Surrogate-model predictions

film of P6̄m2 MoC (101̄0) on Pm3̄m VIr₃ (111) | surrogate r²SCAN+rVV10 | work of separation 5.34 J/m²
Fm-3m K2Se(110) on Pm-3m K3OI(110) | surrogate r²SCAN+rVV10 | work of separation 0.26 J/m²
film of R3̄m RbLaO₂ (0001) on P2₁/c Ba₂Bi₂O₅ (011) | surrogate r²SCAN+rVV10 | work of separation 0.27 J/m²
film of P6̄2m Pt₂Ge (101̄1) on Pnnm RuSb₂ (010) | surrogate r²SCAN+rVV10 (remark: this method failed a lab check: work of separation) | work of separation 2.14 J/m²
film of Pm3̄m HoTl (100) on Cmcm ZrSi₂ (021) | surrogate r²SCAN+rVV10 | work of separation 2.88 J/m²
film of P6₃/mmc AlTi₄N₃ (0001) on P3̄1m BaSb₂O₆ (101̄1) | surrogate r²SCAN+rVV10 (remark: this method failed a lab check: work of separation) | work of separation 5.31 J/m²
film of Pnma Pd₃B (001) on P6₃mc ZnO (112̄0) | surrogate r²SCAN+rVV10 (remark: this method failed a lab check: work of separation) | work of separation 1.72 J/m²
Ag (111)/RuSi (110) stack | surrogate r²SCAN+rVV10 (remark: this method has passed no lab check, and failed one on pairs that react) | work of separation 2.26 J/m²
film of Pm3̄m NbIr₃ (110) on Pm3̄m ZrIr₃ (100) | surrogate r²SCAN+rVV10 | work of separation 5.95 J/m²
film of Fd3̄m Ge (100) on Pm3̄m SrTiO₃ (110) | surrogate r²SCAN+rVV10 | work of separation 1.15 J/m²
film of Fm3̄m MgO (100) on P3̄m1 Ag₂BaS₂ (0001) | surrogate r²SCAN+rVV10 | work of separation 0.61 J/m²
film of Im3̄m Mo (110) on I4₁/a BaAu₂O₄ (101) | surrogate r²SCAN+rVV10 (remark: this method failed a lab check: work of separation) | work of separation 2.12 J/m²
film of Fm3̄m Rh₂P (100) on Pm3̄m SrZrO₃ (100) | surrogate r²SCAN+rVV10 (remark: this method failed a lab check: work of separation) | work of separation 2.19 J/m²
P42/mnm RuO2(100) on P4/mbm Nb3B2(110) | surrogate r²SCAN+rVV10 | work of separation 5.28 J/m²
Pm-3m YPd3(100) on I-4 Ni3P(110) | surrogate r²SCAN+rVV10 | work of separation 2.94 J/m²
film of Pm3̄m Ca₃BiN (110) on R3̄m Sr₂NI (0001) | surrogate r²SCAN+rVV10 | work of separation 0.38 J/m²
film of P6₃/mmc Tc (0001) on P3̄1m Ta₂N (112̄1̄) | surrogate r²SCAN+rVV10 | work of separation 4.65 J/m²
P63/mmc MoSe2(0001) on Fm-3m Ar(111) | surrogate r²SCAN+rVV10 | work of separation 0.14 J/m²
Pa-3 PtP2(100) on P-43m Cu3NbS4(100) | surrogate r²SCAN+rVV10 | work of separation 0.88 J/m²
film of Pm3̄m HoTl (100) on Fm3̄m Al (110) | surrogate r²SCAN+rVV10 | work of separation 2.45 J/m²
film of P2₁/c Pd₇Se₂ (101̄) on C222₁ Y₃TaO₇ (010) | surrogate r²SCAN+rVV10 (remark: this method failed a lab check: work of separation) | work of separation 1.09 J/m²
film of Pm3̄m MgAu (110) on Pm3̄m NdCd (111) | surrogate r²SCAN+rVV10 | work of separation 1.72 J/m²
film of I4/mmm Hf₃Te₂ (001) on R3̄c Ga₂O₃ (011̄2) | surrogate r²SCAN+rVV10 (remark: this method failed a lab check: work of separation) | work of separation 0.49 J/m²
film of Pnma Cr₃C₂ (100) on Pm3̄m LaPb₃ (100) | surrogate r²SCAN+rVV10 | work of separation 2.39 J/m²